Estimates from a network trained on simulations for materials that may not exist (not calculations)

Within ML-r²SCAN+rVV10, I4/mmm In(101) on Pnma PrScO3(101) (remark: this method failed a lab check) is found to have a work of interfacial separation of 0.94 J m-2.
Within ML-r²SCAN+rVV10, the Pt2Ge3(100) [Pnma]/Ho(0001) [P63/mmc] interface (remark: this method failed a lab check) is found to have a work of interfacial separation of 3.72 J m-2.
the MgO2H2(0001) [P-3m1]/ScPt3(100) [Pm-3m] interface was studied in ML-r²SCAN+rVV10 (remark: this method failed a lab check), where its work of interfacial separation equals 0.87 J m-2.
Within ML-r²SCAN+rVV10, R-3m CuGaO2(01-12) on P63mc BeO(11-20) (remark: this method failed a lab check) is found to have a work of interfacial separation of 1.11 J m-2.
the BP(111)B [F-43m]/Ba2NF(10-14) [R-3m] interface was studied in ML-r²SCAN+rVV10 (remark: this method failed a lab check), where its work of interfacial separation equals 2.09 J m-2.
Within ML-r²SCAN+rVV10, Pm-3m PbTiO3(100) on P42/mnm MgF2(100) (remark: this method failed a lab check) is found to have a work of interfacial separation of 0.85 J m-2.
the ZrMo2(100) [Fd-3m]/Ge(100) [Fd-3m] interface, coincidence cell 2 was studied in ML-r²SCAN+rVV10 (remark: this method failed a lab check), where its work of interfacial separation equals 3.78 J m-2.
Pnma TaVO5(010) on P-421m AgYTe2(100) was studied in ML-r²SCAN+rVV10 (remark: this method failed a lab check), where its work of interfacial separation equals 0.81 J m-2.